Properties predicted by machine learning for materials that may not exist (not first-principles results)

ML-r²SCAN gives the Ti-Mn-Au compound Ti$_5$Mn$_4$Au (#123) a Fermi-surface rms average of v$_F$ of 3.24 ×10⁵ m/s.
ML-r²SCAN gives the Sr-Tb compound SrTb (#62) a Fermi-surface rms average of v$_F$ of 2.31 ×10⁵ m/s.
ML-r²SCAN predicts that the Ba-La-Be-Pd compound Ba$_4$La$_3$Be$_{13}$Pd$_6$ (#160) has a Fermi-surface rms average of v$_F$ of 3.00 ×10⁵ m/s.
ML-r²SCAN predicts that Sc$_2$Ru$_6$SiB (#166) has a Fermi-surface rms average of v$_F$ of 2.76 ×10⁵ m/s.
ML-r²SCAN gives Mg8In2Ag3 (Cmmm) a Fermi-surface rms average of v$_F$ of 7.80 ×10⁵ m/s.
ML-r²SCAN predicts that the Pt-Nb compound PtNb (#74) has a Fermi-surface rms average of v$_F$ of 6.08 ×10⁵ m/s.
ML-r²SCAN predicts that the Ti-Ni-Ir compound Ti$_2$Ni$_9$Ir (#12) has a Fermi-surface rms average of v$_F$ of 2.02 ×10⁵ m/s.
ML-r²SCAN predicts that the beryllium hafnium indium carbide BeHf$_4$InC$_2$ (#187) has a Fermi-surface rms average of v$_F$ of 4.92 ×10⁵ m/s.
ML-r²SCAN predicts that the Ni-Ag-Zn compound NiAg$_6$Zn (#123) has a Fermi-surface rms average of v$_F$ of 9.3 ×10⁵ m/s.
ML-r²SCAN predicts that Ba2CaZn (P4/mmm) has a Fermi-surface rms average of v$_F$ of 4.14 ×10⁵ m/s.
ML-r²SCAN gives Ti$_3$O$_2$Ir$_6$ (#2) a Fermi-surface rms average of v$_F$ of 2.60 ×10⁵ m/s.
ML-r²SCAN predicts that the Zr-Pd-Ca compound ZrPdCa$_4$ (#63) has a Fermi-surface rms average of v$_F$ of 2.64 ×10⁵ m/s.
ML-r²SCAN predicts that the La-Fe-Cu compound La$_8$FeCu$_2$ (#12) has a Fermi-surface rms average of v$_F$ of 2.33 ×10⁵ m/s.
ML-r²SCAN gives Sr$_2$Zn$_3$TeAl$_4$ (#115) a Fermi-surface rms average of v$_F$ of 7.24 ×10⁵ m/s.
ML-r²SCAN gives the Be-Ir-Pd-Rh compound Be$_9$Ir$_2$Pd$_6$Rh (#99) a Fermi-surface rms average of v$_F$ of 7.75 ×10⁵ m/s.
ML-r²SCAN predicts that the Ca-Pt-Zn-Sn compound Ca$_2$Pt$_2$ZnSn (#72) has a Fermi-surface rms average of v$_F$ of 5.52 ×10⁵ m/s.
ML-r²SCAN predicts that the Ag-Zn-Al compound AgZnAl$_2$ (#166) has a Fermi-surface rms average of v$_F$ of 11.7 ×10⁵ m/s.
ML-r²SCAN gives the Sr-Ru-Sc compound Sr$_2$RuSc$_6$ (#164) a Fermi-surface rms average of v$_F$ of 2.00 ×10⁵ m/s.
ML-r²SCAN+rVV10 predicts that TmPaTe4 (Imm2) has a Fermi-surface rms average of v$_F$ of 5.44 ×10⁵ m/s.
ML-r²SCAN gives the yttrium platinum arsenide Y$_3$Pt$_8$As (#160) a Fermi-surface rms average of v$_F$ of 3.23 ×10⁵ m/s.
ML-r²SCAN gives the Ba-Mg-Zn compound BaMg$_8$Zn$_4$ (#134) a Fermi-surface rms average of v$_F$ of 6.70 ×10⁵ m/s.
ML-r²SCAN predicts that Ca8Pd2In (C2/m) has a Fermi-surface rms average of v$_F$ of 3.50 ×10⁵ m/s.
ML-r²SCAN predicts that the Mo-Re-Os compound MoReOs$_6$ (#99) has a Fermi-surface rms average of v$_F$ of 6.12 ×10⁵ m/s.
ML-r²SCAN gives the V-Hf-Rh-Ga compound VHfRhGa (#99) a Fermi-surface rms average of v$_F$ of 2.97 ×10⁵ m/s.